Predictions of a model fitted to DFT for materials that may not exist (not first-principles results).

As2Cs2Si (Ibam) / ML-r2SCAN+SOC / conduction spin splitting coefficient α: 0.0000 eV Å